Values estimated by a neural network (not calculations):

TbZn(100) deposited on KN3(001) by ML-r²SCAN+rVV10 (remark: this method failed a lab check) -> work of separation 2.01 J/m²
Pnma PbCl2(001) on P63mc CdS(0001)A by ML-r²SCAN+rVV10 (remark: this method failed a lab check) -> work of separation 0.53 J/m²
Mn5Ge3(10-10) deposited on BAs(110) by ML-r²SCAN+rVV10 (remark: this method failed a lab check) -> work of separation 1.90 J/m²
R-3m Sb(0001) on F-43m CdS(110) by ML-r²SCAN+rVV10 (remark: this method failed a lab check) -> work of separation 0.33 J/m²
RbHoSe2(10-14) deposited on WN(0001) by ML-r²SCAN+rVV10 (remark: this method failed a lab check) -> work of separation 1.71 J/m²
WSe2(0001) deposited on Cu2SiSe3(010) by ML-r²SCAN+rVV10 (remark: this method failed a lab check) -> work of separation 0.24 J/m²
CsCl(100) deposited on CuGaO2(01-12) by ML-r²SCAN+rVV10 (remark: this method failed a lab check) -> work of separation 0.40 J/m²
cubic ZrO2(111) deposited on Bi2MoO6(100) by ML-r²SCAN+rVV10 (remark: this method failed a lab check) -> work of separation 1.52 J/m²
BaCu2S2(001) deposited on YTaO4(001) by ML-r²SCAN+rVV10 (remark: this method failed a lab check) -> work of separation 0.94 J/m²
Ti5Si4(100) deposited on Ag2BaS2(0001) by ML-r²SCAN+rVV10 (remark: this method failed a lab check) -> work of separation 2.24 J/m²
rhombohedral Al2O3(01-12) deposited on cubic C(100) by ML-r²SCAN+rVV10 (remark: this method failed a lab check) -> work of separation 2.49 J/m²
Im-3m Na(110) on P6/mmm LaCu2(10-11) by ML-r²SCAN+rVV10 (remark: this method failed a lab check) -> work of separation 0.95 J/m²
SrCaSi(001) deposited on K2PtCl6(111) by ML-r²SCAN+rVV10 (remark: this method failed a lab check) -> work of separation 1.50 J/m²
C2/c Nb2O5(001) on P-3m1 SrMg2As2(10-11) by ML-r²SCAN+rVV10 (remark: this method failed a lab check) -> work of separation 0.75 J/m²
Mg(0001) deposited on Ga4GeO8(20-1) by ML-r²SCAN+rVV10 (remark: this method failed a lab check) -> work of separation 1.26 J/m²
SiSe2(010) deposited on CuAlS2(110) by ML-r²SCAN+rVV10 (remark: this method failed a lab check) -> work of separation 0.20 J/m²